Machine-learning estimates, not calculations

With ML-predicted HSE, we obtain for Al on Hf's site next to Lu on Hf's site in HfO2 (Pca21) (remark: shallow levels aren't counted) a transition level above valence band (0/-2) of 1.44 eV.

With surrogate HSE, we obtain for Mnᵢ-Pt_Si in Si (remark: shallow levels aren't counted) a transition level above valence band (0/-1) of 0.95 eV.

Calculations on Fᵢ-Cᵢ in GaN with ML-estimated HSE (remark: shallow levels aren't counted) yield a transition level above valence band (+2/+1) of 0.21 eV.